* SnAlPt₄Ge₂ (Cmc2₁): ML-DFT (r2SCAN) reflectance (550 nm) 51.9 %
* La₃YSi₆Ge₂Pt₁₆ (P2/m): ML-DFT (r2SCAN) reflectance (550 nm) 49.9 %
* CuIn₃Mg₂ (Pmm2): ML-DFT (r2SCAN) reflectance (550 nm) 81.1 %
* PtGa₃TiY (P6₃/mmc): ML-DFT (r2SCAN) reflectance (550 nm) 51.4 %
* Ga₂Er₃Ge₄ (C2/m): ML-DFT (r2SCAN) reflectance (550 nm) 53.6 %
* FeZr₃Ta₄ (P4/mmm): ML-DFT (r2SCAN) reflectance (550 nm) 55.7 %
* Y₅Ca (C2/m): ML-DFT (r2SCAN) reflectance (550 nm) 53.6 %
* BaMgCu2 (P63/mmc): ML-DFT (r2SCAN) reflectance (550 nm) 62.3 %
* AgMgSc (P6̄2m): ML-DFT (r2SCAN) reflectance (550 nm) 62.5 %
* Ga₂ZnPtBa (I4̄m2): ML-DFT (r2SCAN) reflectance (550 nm) 58.5 %
* V2NbIr (Fm-3m): ML-DFT (r2SCAN) reflectance (550 nm) 65.9 %
* Sc4SiC2 (Cmcm): ML-DFT (r2SCAN) reflectance (550 nm) 44.6 %
* HfCu3 (Pm-3m): ML-DFT (r2SCAN) reflectance (550 nm) 48.8 %
* Ga₄Fe₁₀V₅Si (I4/m): ML-DFT (r2SCAN) reflectance (550 nm) 57.3 %
* LaMg2Ir2 (I4/mmm): ML-DFT (r2SCAN) reflectance (550 nm) 57.3 %
* CaSe3Ag2 (Pmc21): ML-DFT (r2SCAN) reflectance (550 nm) 27.0 %
* W₄Hg₂TcNa₂ (C2): ML-DFT (r2SCAN) reflectance (550 nm) 50.6 %
* Mn₅WZr₄ (P4/mmm): ML-DFT (r2SCAN) reflectance (550 nm) 52.8 %
* AgAu₆W (P4/mmm): ML-DFT (r2SCAN) reflectance (550 nm) 62.7 %
* Pt₆NbSc (P4/mmm): ML-DFT (r2SCAN) reflectance (550 nm) 59.4 %
* In₄ZnSr (Cmcm): ML-DFT (r2SCAN) reflectance (550 nm) 73.8 %
* ordered PaGe₀.₅Si₂.₅ (P4/mmm): ML-DFT (r2SCAN) reflectance (550 nm) 60.5 %
* Au₆RhMg₅ (Immm): ML-DFT (r2SCAN) reflectance (550 nm) 71.4 %
* Lu15ZrTl9SnPd (P1): ML-DFT (r2SCAN) reflectance (550 nm) 52.9 %
* Zr₂CrTe₃Pd₇Se (P6̄2m): ML-DFT (r2SCAN) reflectance (550 nm) 47.5 %
* ZnBa₂SbO₆ (Fm3̄m): ML-DFT (r2SCAN) reflectance (550 nm) 5.0 %
* Co₃GeGa₂ (P4/mmm): ML-DFT (r2SCAN) reflectance (550 nm) 45.9 %
* Pb₂Ga₂YBa₂ (Immm): ML-DFT (r2SCAN) reflectance (550 nm) 47.0 %
* Nb₄VTe₈PdS₃ (Ima2): ML-r²SCAN+rVV10 reflectance (550 nm) 39.2 %
* CuPdSr₂ (P4/mmm): ML-DFT (r2SCAN) reflectance (550 nm) 57.7 %
* Ga₃Rh₅Y₂ (Ibam): ML-DFT (r2SCAN) reflectance (550 nm) 54.9 %
* ZnNiLi₂ (R3m): ML-r²SCAN+rVV10 reflectance (550 nm) 62.7 %